Surrogate-model predictions

## PrPt₂(100) grown on LiOH(001)
ML-predicted r2SCAN+rVV10 results
remark: this method failed a lab check: work of separation
work of separation (WoS): 0.89 J m-2

## Fm-3m Pd(100) on R-3 Pd20Te7(01-12)
ML-predicted r2SCAN+rVV10 results
work of separation (WoS): 2.84 J m-2

## SrTl(100) grown on AlAs(100)
ML-predicted r2SCAN+rVV10 results
remark: this method failed a lab check: work of separation
work of separation (WoS): 1.9 J m-2

## Nb(110) grown on LaTaO₄(100)
ML-predicted r2SCAN+rVV10 results
remark: this method failed a lab check: work of separation
work of separation (WoS): 1.54 J m-2

## TaC(100) grown on ThN(100)
ML-predicted r2SCAN+rVV10 results
work of separation (WoS): 2.08 J m-2

## I4/mcm W2B(001) on P4/nmm BaHI(001)
ML-predicted r2SCAN+rVV10 results
remark: this method failed a lab check: work of separation
work of separation (WoS): 0.68 J m-2

## Fm-3m KF(100) on Cmce Ba2PdF6(100)
ML-predicted r2SCAN+rVV10 results
work of separation (WoS): 0.35 J m-2

## CaF₂(111) grown on NaLuS₂(10-14)
ML-predicted r2SCAN+rVV10 results
work of separation (WoS): 0.54 J m-2